Rb₂CaH₄(001) deposited on Zr₃AlN(010) by ML-r2SCAN+rVV10 (remark: this method failed a lab check) -> work of separation 1.25 J/m²
Hf₂Si(101) deposited on Sb₂S₃(100) by ML-r2SCAN+rVV10 (remark: this method failed a lab check) -> work of separation 2.41 J/m²
trigonal SiO₂(101̄0) deposited on CuAu₃(100) by ML-r2SCAN+rVV10 (remark: this method failed a lab check) -> work of separation 2.14 J/m²
Na(100) deposited on ThOTe(001) by ML-r2SCAN+rVV10 (remark: this method failed a lab check) -> work of separation 0.61 J/m²